Ge14Te37Se31S18 glass (at.%); ML-r2SCAN+rVV10 (remark: a learned potential made the glass); density 4.6 g/cm³
ZrPSOF5 (Pnma, #62), (012)-oriented surface; ML-r2SCAN+rVV10; surface energy 0.2 J/m2
MgZn4Te5 (magnesium zinc telluride) (I-4, #82); ML-HSEsol; static dielectric constant 9
Ta4FeRh (P6mm), (10-13) surface; ML-RPBE; adsorption energy of CO by RPBE -2.4 eV
Cd6SiSe4S4 (P-1, #2); ML-r²SCAN; predicted band gap 1.5 eV
La5AuIn4 (P4/mmm), (100) surface; an ML model of the study of adsorption in HSE06+D4 (starting from r2SCAN's structures); adsorption energy of OH by HSE06+D4 -2.3 eV
Ba4Pd2Zn intermetallic (Cm, #8); ML-r²SCAN; bulk modulus 19 GPa
K2ZrRe2Se3S5 (C2, #5); ML-r2SCAN+rVV10; bulk modulus 27 GPa
AlTi4N2S (P3m1); ML-r²SCAN; phonon-limited resistivity at 300 K 47 μΩ cm
glassy Zn50Nb24Zr12Si14 (at.%); ML-r²SCAN (remark: a learned potential made the glass); density 7.1 g/cm³
Ta0.51Si0.49O1.223N0.688 glass; ML-r²SCAN (remark: a learned potential made the glass); predicted gap with tail states 2.4 eV
K6Li2MnMo6O24·12H2O (R-3m, #166); ML-r2SCAN+U+rVV10; shear modulus 13 GPa
La2ZrAlGa10Ir (I4/mmm), (001) surface; ML-r²SCAN; work function 3.7 eV
ZnAu2F8 (zinc gold fluoride) (P2_1/c, #14), S incorporated on the F sublattice (S_F); ML-HSE (remark: further charges may be stable); transition level above valence band (0/-1) 3.4 eV
Y2Fe3Ge (I4/m); ML-r²SCAN; predicted band gap 0.0 eV
SbP2Te3 (C2/m, #12), vacancy on the Te sublattice (V_Te), under the most favorable growth conditions for the defect; ML-r2SCAN+rVV10 with HSE06 band edges (remark: further charges may be stable); formation energy with Fermi level in mid gap 0.9 eV
amorphous Sn65Zr18Ta10Al7 oxide; ML-r2SCAN+rVV10 (remark: a learned potential made the glass); density 6.4 g/cm³
Li8Au intermetallic (I4/mmm, #139), (100)-oriented surface; ML-r²SCAN; work function 2.9 eV
crystalline Hf3Nb on amorphous Al2O3; ML-r²SCAN (remark: a learned potential made the glass; this method failed a lab check); effective work function 3.7 eV
single-layer GaS/Ag(100); ML-r2SCAN+rVV10; unrelaxed work of separation 0.5 J/m²
Zn12Si2Se9S2O11 (P-43m); ML-HSE; electronic permittivity 4.6
Ba2ZnF6 (barium zinc fluoride) (I4/mmm, #139), S incorporated on the F sublattice (S_F); ML-r2SCAN with HSE06 band edges (remark: further charges may be stable); transition level above valence band (+1/0) 2.1 eV
MgZnSi (magnesium zinc silicide) (P-62m, #189), (30-32)-oriented surface; ML-GGA-PBEsol; work function 4.0 eV
BaSrTiGeO6 (F-43m, #216), (100)-oriented surface; ML-r²SCAN; adsorption energy of N by r2SCAN 2.2 eV
interface of β-In0.5Al1.5O3 with β-AlGa0.5In0.5O3, coherently strained to (−201)-oriented β-AlGaO3; an ML model of a dielectric-dependent hybrid + spin-orbit coupling (remark: this method failed a lab check); hole barrier from the first layer into the second -0.3 eV
Cs14Tl14BiPb8 intermetallic (Cmcm, #63); ML-r²SCAN; formation energy -0.3 eV/atom
Ba3Ti6O12N2 (P-3, #147); ML-HSE; electronic permittivity 4.9
Ge28As24Te41S7 glass (at.%); ML-r2SCAN+rVV10 (remark: a learned potential made the glass); Young's modulus 24 GPa
Ba4MgZn3Sn3Ge (P-1, #2), pair of Mg_Ge and Ge_Mg antisite defects, charge: 0; ML-r²SCAN; energy to exchange two nearby atoms 1.0 eV
Cu3Zn4Al intermetallic (C2/m, #12), (110)-oriented surface; ML-r²SCAN; surface energy 1.2 J/m2
TaNi2(112) with an As2Se3(010) overlayer; ML-r2SCAN+rVV10 (remark: this method failed a lab check); work of separation 2.7 J/m²
MgFe2S4 (Cmcm); ML-r2SCAN+U; mean electron effective mass 1.8 m_e